Machine-learning estimates, not calculations

- zirconium monotelluride (11-20) deposited on calcium oxide (100): surrogate r2SCAN+rVV10 (remark: this method failed a lab check: work of separation) work of separation 0.74 J/m²
- AlTi4N3(0001) deposited on RbSmO2(10-14): surrogate r2SCAN+rVV10 (remark: this method failed a lab check: work of separation) work of separation 1.55 J/m²
- Pt3Si(10-1) deposited on thorium monotelluride (110): surrogate r2SCAN+rVV10 work of separation 3.41 J/m²
- ZrW2(100) deposited on bismuth oxyfluoride (001): surrogate r2SCAN+rVV10 (remark: this method failed a lab check: work of separation) work of separation 1.42 J/m²
- zirconium monotelluride (11-20) deposited on niobium-tin(111): surrogate r2SCAN+rVV10 work of separation 2.63 J/m²
- ThRh3(110) deposited on Sc5Ge3(10-11): surrogate r2SCAN+rVV10 work of separation 4.23 J/m²
- P4/mmm NbIr(101) on Pmmn TaNi3(100): surrogate r2SCAN+rVV10 work of separation 4.56 J/m²
- LiZn(100) deposited on trinickel phosphide (110): surrogate r2SCAN+rVV10 work of separation 2.6 J/m²
- niobium phosphide (103) deposited on Pd20Te7(11-20): surrogate r2SCAN+rVV10 work of separation 2.48 J/m²
- P63/mmc Pt2Si3(0001) on I41md TaP(103): surrogate r2SCAN+rVV10 work of separation 2.29 J/m²
- cesium lead fluoride (110) deposited on phosphorus pentoxide (100): surrogate r2SCAN+rVV10 work of separation 0.48 J/m²
- aluminum carbide (0001) deposited on boron arsenide (111)B: surrogate r2SCAN+rVV10 work of separation 1.9 J/m²
- R-3m Ti8C5(0001) on Pnma Fe3C(010): surrogate r2SCAN+rVV10 work of separation 4.77 J/m²
- P4/nmm ZrS(001) on I4/mcm Fe2B(001): surrogate r2SCAN+rVV10 work of separation 2.59 J/m²
- P42/mnm CoGa3(111) on P63/mmc C(0001): surrogate r2SCAN+rVV10 work of separation 0.34 J/m²
- PdCoO2(01-12) deposited on LuIr2(110): surrogate r2SCAN+rVV10 work of separation 2.83 J/m²